formula & symmetry & case & theory & remark & result \\
\hline
Bi(0001) on Mo$_{2}$B(101) (CuAl2 structure) & - & - & ML-r²SCAN+rVV10 & this method failed a lab check & interfacial cleavage energy 2.02 J/m^2 \\
orthorhombic Co$_{3}$As & Pmmn, orthorhombic & Co–As antisite pair, charge: 0 & ML-r²SCAN & - & E$_{f}$ (close antisite pair) 1.45 eV \\
trigonal BaPdTeO$_{6}$ & P312, trigonal & C-on-O substitution & ML-r²SCAN with HSE06 band edges & further charges may be stable & acceptor level (0/−) above E$_{v}$ 2.71 eV \\
trigonal LiPo$_{4}$Te$_{3}$ & P3$_{1}$21, trigonal & Li–Po antisite pair, charge: 0 & ML-r²SCAN+rVV10 & - & E$_{f}$ (close antisite pair) 0.43 eV \\
Ru(0001) on LaScO3(100) (orthorhombic perovskite structure) & - & - & ML-r²SCAN+rVV10 with HSE06 band edges & - & φ$_{Bn}$ 2.36 eV \\
tetragonal MgCu$_{4}$In$_{3}$ & I4/mmm, tetragonal & - & ML-r²SCAN & - & plasma frequency 7.38 eV \\
tetragonal Zr$_{3}$Ge$_{3}$Bi$_{2}$W$_{2}$Se$_{7}$ & I4mm, tetragonal & - & ML-PBEsol & - & bulk modulus B 88 GPa \\
rhombohedral MgTiO$_{3}$ & R3c, rhombohedral & Nb-on-Ti substitution & ML-r²SCAN with HSE06 band edges & further charges may be stable & donor level (+/0) above E$_{v}$ 4.38 eV \\
monoclinic SrY$_{2}$O$_{4}$ & C2/m, monoclinic & Sr vacancy migration, ion charge: 2, path: the easiest & ML-HSE06 on a learned potential's paths & - & diffusion barrier 0.87 eV \\
Bi2Se2S & R3m & interstitial H & ML-r²SCAN+rVV10 with HSE06 band edges & further charges may be stable & donor level (+/0) above E$_{v}$ 1.08 eV \\
EuSi2 on diamond(001) & - & - & ML-r²SCAN & - & specific interfacial energy 3.90 J/m^2 \\
Ni$_{3}$Sn$_{4}$ in contact with AlAs(110) & - & - & ML-r²SCAN with HSE06 band edges & this method failed a lab check & φ$_{Bn}$ 0.97 eV \\
orthorhombic Sc$_{3}$GaNi$_{6}$Ru & Imm2, orthorhombic & - & ML-r²SCAN & - & heat of formation -0.45 eV/atom \\
a-TaSiO$_{x}$ (Ta:Si = 76:24) & - & - & ML-r²SCAN with HSE06's shift & a learned potential made the glass; this method failed a lab check & estimated Tauc-plot optical bandgap 4.84 eV \\
triclinic K$_{2}$Ni(H$_{2}$As$_{2}$O$_{7}$)$_{2}$·2H$_{2}$O & P$\bar{1}$, triclinic & (001)-oriented surface, from the bulk band edges & ML-HSE06 & - & valence band maximum below the vacuum level 8.03 eV \\
KNdTe$_{2}$(10$\bar{1}$1) on an InGaSb$_{2}$(100) [zincblende (110)] substrate & - & - & ML-r²SCAN+rVV10 with HSE06 band edges & 4f levels left out & valence band offset of KNdTe$_{2}$ with respect to InGaSb$_{2}$ -0.93 eV \\